# Predictions of a model fitted to DFT for known or invented materials (not calculations)

With ML-r2SCAN+rVV10 with HSE06 band edges, we obtain for a film of Re(0001) on ScPO$_{4}$(100) an electron Schottky barrier of 2.2 eV. With ML-r2SCAN+rVV10 with HSE06 band edges, we obtain for a film of K(110) on BAs(110) an electron Schottky barrier of 1.1 eV. With ML-r2SCAN+rVV10 with HSE06 band edges, we obtain for a film of Zn(0001) on La-ended La$_{2}$SiO$_{5}$(010) an electron Schottky barrier of 2.3 eV. With ML-r2SCAN+rVV10 with HSE06 band edges, we obtain for a film of Os(0001) on WO$_{3}$($\bar{1}$01) an electron Schottky barrier of 0.1 eV. Calculations on a film of Rh(001) on baddeleyite-structured ZrO$_{2}$(111) with ML-r2SCAN+rVV10 with HSE06 band edges yield an electron Schottky barrier of 1.9 eV. Calculations on a film of Mo(110) on zinc blende-structured SiC(110) with ML-r2SCAN+rVV10 with HSE06 band edges yield an electron Schottky barrier of 0.5 eV. With ML-r2SCAN+rVV10 with HSE06 band edges, we obtain for a film of Ta(110) on α-silicon nitride-structured Si$_{3}$N$_{4}$(0001) an electron Schottky barrier of 3.6 eV. Calculations on a film of Au(111) on Ca-ended CaTiO$_{3}$(010) with ML-r2SCAN+rVV10 with HSE06 band edges yield an electron Schottky barrier of 2.1 eV. With ML-r2SCAN+rVV10 with HSE06 band edges, we obtain for a film of Au(001) on BeO(10$\bar{1}$0) an electron Schottky barrier of 5.8 eV. With ML-r2SCAN+rVV10 with HSE06 band edges, we obtain for Zn(0001) on CaZrO3(001) (orthorhombic perovskite structure) an electron Schottky barrier of 1.7 eV. Calculations on NiAl(110) on TiO2-ended SrTiO3(001) (cubic perovskite structure) with ML-r2SCAN+rVV10 with HSE06 band edges yield an electron Schottky barrier of 0.2 eV. With ML-r2SCAN+rVV10 with HSE06 band edges, we obtain for Ni(001) on B2O3(01−11) (trigonal boria structure) an electron Schottky barrier of 3.3 eV. With ML-r2SCAN+rVV10 with HSE06 band edges, we obtain for a film of Zn(0001) on TiO2-ended SrTiO$_{3}$(001) an electron Schottky barrier of 0.2 eV. With ML-r2SCAN+rVV10 with HSE06 band edges, we obtain for a film of Hf(0001) on AlF$_{3}$(11$\bar{2}$0) an electron Schottky barrier of 3.0 eV. Calculations on a film of Cu(001) on CaCO$_{3}$(10$\bar{1}$4) with ML-r2SCAN+rVV10 with HSE06 band edges yield an electron Schottky barrier of 3.5 eV. Calculations on a film of Cu(001) on anatase-structured TiO$_{2}$(001) with ML-r2SCAN+rVV10 with HSE06 band edges yield an electron Schottky barrier of 0.2 eV.